La2Ba2O5(1 0 -1) slab [Pc, monoclinic], from the bulk band edges by ML-HSE06 → VBM depth below vacuum 4.3 eV
melt-quenched amorphous hafnium silicon aluminum oxynitride (Hf0.41Si0.33Al0.26O0.803N0.712) by ML-r2SCAN with HSE06's shift (remark: a learned potential made the glass; this method failed a lab check) → estimated optical band gap (Tauc) 3.9 eV